Within ML-DFT-r2SCAN, the (015) surface of Ba2CdO3 (Immm) is found to have an ionization potential of 3.28 eV.
tetragonal sodium cesium beryllium hydride Na2CsBe2H7 (P-42_1m, #113) was studied in ML-DFT-r2SCAN, where its effective mass of a hole (m*_h) equals 2.61 m_0.
a-Ge44Si16Sb13Te8S19 (at.%) was studied in an ML model of a learned potential, where its mass per unit volume equals 4.30 g/cm3.
AlVO4 (P21/c) was studied in ML-DFT-r2SCAN, where its total (electronic + ionic) dielectric constant equals 8.9.
cubic TaN(100) with a cubic GaSb(110) overlayer was studied in ML-r²SCAN+rVV10 (remark: this method failed a lab check), where its work of separation per unit area equals 1.14 J m-2.
The (10-10) surface of Sr3Zr3O6(BO3)2 (P31m) was studied in ML-DFT-r2SCAN, where its ionization potential equals 5.81 eV.
a-In18Ge18Se64 (at.%) was studied in ML-r²SCAN with HSE06's shift (remark: a learned potential made the glass; this method failed a lab check), where its estimated Tauc band gap equals 1.51 eV.
monoclinic sodium scandium silver fluoride NaSc2AgF14 (P2_1, #4) was studied in ML-DFT-HSE06, where its electronic contribution to the dielectric constant equals 2.59.
tetragonal Nb4O5(100) with an orthorhombic HfSi2(021) overlayer was studied in ML-r²SCAN+rVV10 (remark: this method failed a lab check), where its work of separation per unit area equals 2.96 J m-2.
the β-AlGaO3/β-Al0.75In0.5Ga0.75O3 interface, (010) orientation, at the in-plane lattice constant of β-Al0.25Ga1.75O3 was studied in an ML model of a dielectric-dependent hybrid + SOC (remark: this method failed a lab check), where its valence-band edge of β-AlGaO3 above that of β-Al0.75In0.5Ga0.75O3 equals -0.07 eV.
Within ML-r²SCAN+rVV10, amorphous Si23Ge21Te56 (remark: a learned potential made the glass) is found to have a density (d) of 4.72 g/cm3.
Within ML-r²SCAN+rVV10, cubic Sc4C3(100) with a tetragonal TmOI(001) overlayer (remark: this method failed a lab check) is found to have a work of separation per unit area of 0.39 J m-2.
Within ML-DFT-r2SCAN, monoclinic cesium sodium beryllium fluoride Cs3NaBe2F8 (C2, #5) is found to have a heat of formation of -3.29 eV/atom.
Within ML-HSEsol, monoclinic MgNaBS3 (Cc, #9) is found to have a total (electronic + ionic) dielectric constant of 7.0.
Within ML-DFT-HSE06, triclinic C11H12N4O7S (P1, #1) is found to have an estimated electronic band gap of 3.22 eV.
Within ML-DFT-r2SCAN, Li8GeO3N2 (I-4m2) is found to have an estimated electronic band gap of 3.32 eV.